Surrogate-model predictions

P63/mmc Zr(10-10) on P63/mmc La(0001) | ML-predicted r2SCAN+rVV10 | ideal work of separation (W_sep): 2.56 J/m^2
I4/mmm Pt2Si(100) on Immm Nb3B4(001) | ML-predicted r2SCAN+rVV10 | ideal work of separation (W_sep): 3.91 J/m^2
cubic LaS(100) with a fcc Cu(111) overlayer | ML-predicted r2SCAN+rVV10 | ideal work of separation (W_sep): 1.72 J/m^2
tetragonal LuVO4(110) with a trigonal SiO2(10-10) overlayer | ML-predicted r2SCAN+rVV10 | ideal work of separation (W_sep): 2.05 J/m^2
tetragonal MgF2(101) with a fcc Pd(111) overlayer | ML-predicted r2SCAN+rVV10 (remark: this method failed a lab check: work of separation) | ideal work of separation (W_sep): 0.63 J/m^2
rhombohedral YOF(0001) with a trigonal Sc2C(01-11) overlayer | ML-predicted r2SCAN+rVV10 (remark: this method failed a lab check: work of separation) | ideal work of separation (W_sep): 0.99 J/m^2
cubic SnTe(111) with a rhombohedral Ti5Al2C3(0001) overlayer | ML-predicted r2SCAN+rVV10 (remark: this method failed a lab check: work of separation) | ideal work of separation (W_sep): 2.93 J/m^2
cubic ScSb(100) with an orthorhombic Zr3AlN(001) overlayer | ML-predicted r2SCAN+rVV10 | ideal work of separation (W_sep): 2.06 J/m^2
Pnma CuSbS2(001) on Cc Ga2S3(010) | ML-predicted r2SCAN+rVV10 | ideal work of separation (W_sep): 0.53 J/m^2
rhombohedral CsICl2(11-20) with a B27-TiB(001) overlayer | ML-predicted r2SCAN+rVV10 (remark: this method failed a lab check: work of separation) | ideal work of separation (W_sep): 2.03 J/m^2
cubic CsH(100) with a bcc Ta(110) overlayer | ML-predicted r2SCAN+rVV10 (remark: this method failed a lab check: work of separation) | ideal work of separation (W_sep): 0.84 J/m^2
tetragonal Y2BiO2(101) with an orthorhombic PtSi(011) overlayer | ML-predicted r2SCAN+rVV10 | ideal work of separation (W_sep): 1.7 J/m^2